Machine-learning estimates, not calculations

surrogate HSE06 gives a complex of Al substituting for Ga and a single Ga atom replacing As at nearest-neighbour separation in zinc-blende GaAs a pair binding energy at total charge 0 of 0.23 eV.

surrogate r2SCAN predicts that migration of interstitial Cr in ZrO2 [P21/c] (monoclinic, charge +6) has a migration enthalpy of 2.12 eV.

ML-estimated HSE06 predicts that a complex of phosphorus on the tellurium site and tungsten replacing a zinc atom in zinc-blende ZnTe has a binding energy (positive if they attract) (P_Te(-1) + W_Zn(+1) → P_Te–W_Zn(0)) of 0.63 eV.

ML-estimated HSE06 predicts that W on the Ca sublattice in the first coordination shell of one C atom in place of a host Ca atom in CaF2 [Fm-3m] (remark: shallow levels aren't counted) has a ε(+4/+2) referenced to the valence band edge of 4.29 eV.

estimated HSE06 predicts that the Al_Ge substitutional defect in the first coordination shell of a single Be atom replacing Ge in alpha-quartz GeO2 [P3121] (remark: shallow levels aren't counted) has an energy of the +2/+1 transition above the valence band top of 0.06 eV.

surrogate HSE06 predicts that the Ta_Mo-Ta_Mo pair in bulk 2H-MoS2 has a binding energy (Fermi level at mid-gap) of -0.54 eV.

estimated HSE06 predicts that interstitial H beside substitutional Ga on the Si sublattice in quartz (SiO2) [P3221] has a binding energy associated with Ga_Si(0) + H_i(+1) → Ga_Si–H_i(+1) of 0.66 eV.

ML-predicted HSE06 predicts that a complex of Se substituting for O and the O interstitial at nearest-neighbour separation in o-HfO2 [Pca21] (remark: shallow levels aren't counted) has a ε(+2/0) above the valence band maximum of 2.13 eV.

ML-predicted hybrid DFT (HSE06) gives the complex formed by a vanadium interstitial defect and a substitutional Mg atom in diamond (C) a binding energy (positive if they attract) (Mg_C(0) + vanadium_i(+2) → Mg_C–vanadium_i(+2)) of 3.91 eV.

ML-predicted HSE06 gives the C vacancy paired with interstitial Si in 3C-SiC a defect-pair binding energy for v_C(+1) + Si_i(+2) → v_C–Si_i(+3) of 2.49 eV.

ML-predicted HSE06 gives Lu on Al's site next to a vacancy of Al in zinc-blende AlAs a fixed-charge binding energy (q = 0) of 0.33 eV.

ML-r2SCAN predicts that the Ru interstitial in charge state 0 in ZnO (wurtzite) has a migration energy of 1.14 eV.

ML-predicted HSE06 gives a complex of a single Mn interstitial and the Cl_i defect at nearest-neighbour separation in silicon a binding energy (positive if they attract) (Cl_i(0) + Mn_i(0) → Cl_i–Mn_i(0)) of 1.31 eV.

ML-predicted HSE06 predicts that interstitially diffusing Se carrying total charge 0 in Sc2O3 (bixbyite) has a kinetic barrier to long-range diffusion of 1.24 eV.

ML-HSE06 predicts that B occupying one Ga site immediately neighbouring a single B atom replacing Ga in wurtzite GaN [P63mc] has a binding energy (positive if they attract) (B_Ga(0) + B_Ga(+1) → B_Ga–B_Ga(+1)) of 0.51 eV.

estimated HSE06 predicts that one Ni atom in an interstitial position adjacent to an interstitial Na atom in MgO [Fm-3m] (remark: shallow levels aren't counted) has a transition level for +1/0 relative to the VBM of 6.46 eV.